crystal, method, remark, result
film of HfSiO4(100) on KTbS2(10-11), ML-r²SCAN+rVV10 with HSE06 band edges, 4f levels left out, valence band offset (HfSiO4 relative to KTbS2) -2.94 eV
amorphous As12Sb13Se52Te23, ML-r²SCAN with HSE06's shift, a learned potential made the glass; this method failed a lab check, predicted Tauc gap 0.99 eV
monolayer antimonene/NiSi2(111) interface, ML-r²SCAN+rVV10 with HSE06 band edges, this method failed a lab check, ΦBn 0.89 eV
amorphous As0.65Se0.35, an ML model of a learned potential, -, density 4.36 g/cm³